Q: What does ML-HSE06 give for Al$_4$As$_6$O$_{21}$ in P$\bar{6}$2c?
A: The estimated band gap is 5.42 eV.

Task: estimate the ML-r²SCAN result for Li4Be3(AsO4)3I in P-43n.
Answer: estimated band gap 4.76 eV

Task: estimate the ML-r²SCAN result for a (010) slab of DyScZn$_2$Ga$_2$ in Pmn2$_1$.
Answer: surface energy 1.47 J/m2

Q: What does ML-r²SCAN with HSE06 band edges give for the interface between YIn$_3$ and InGaP$_2$(110) (remark: this method failed a lab check)?
A: The electron barrier is 0.71 eV.

Task: estimate the ML-r²SCAN+U+rVV10 and HSE06 result for Zn$_3$Fe$_4$C$_2$Br$_2$O$_{12}$ in P2$_1$/c.
Answer: static dielectric constant 8.9

Q: What does ML-r²SCAN with HSE06 band edges give for the interface between NbPt$_2$ and CdS(10$\bar{1}$0) (remark: this method failed a lab check)?
A: The electron barrier is 0.27 eV.

Q: What does ML-HSE06 + spin-orbit coupling give for the interface of InAs with In$_{0.5}$Ga$_{0.5}$As$_{0.25}$P$_{0.3125}$Sb$_{0.4375}$, pseudomorphic on GaSb(110) (remark: this method failed a lab check)?
A: The hole barrier from the first layer into the second is -0.30 eV.

Q: What does ML-r²SCAN give for a (110) slab of Ag$_4$SnSb$_3$ in Pm$\bar{3}$m?
A: The surface energy is 0.46 J/m2.

Task: estimate the ML-r²SCAN result for the (102) surface of Mn6Ba2O in Pnnm.
Answer: surface energy 0.71 J/m2

Q: What does ML-r²SCAN+rVV10 give for non-crystalline Al$_2$O$_3$-TiO$_2$-BaO (molar ratio 34.2:49.7:16.1) (remark: a learned potential made the glass)?
A: The density is 3.77 g/cm³.

Task: estimate the ML-r²SCAN+rVV10 with HSE06 band edges result for Ni(001) on LaScO3(100) (orthorhombic perovskite structure).
Answer: electron barrier 2.27 eV

Task: estimate the ML-r²SCAN result for non-crystalline ZrO$_2$-MgO (molar ratio 63:37) (remark: a learned potential made the glass).
Answer: static dielectric constant 19.9

Q: What does ML-r²SCAN give for largely disordered Zr3Ti on amorphous ZrO2 (remark: a learned potential made the glass)?
A: The unrelaxed work of separation is 4.60 J/m².

Q: What does ML-r²SCAN give for a (100) slab of SrCoF$_4$ in Cmcm (from the bulk band edges)?
A: The ionization energy is 5.42 eV.

Task: estimate the ML-r²SCAN result for SrCaBN2Cl in P21/m.
Answer: formation energy -1.74 eV/atom

Task: estimate the ML-r²SCAN+D4 result for Sc4Se3SCl4 in P3m1.
Answer: estimated band gap 1.97 eV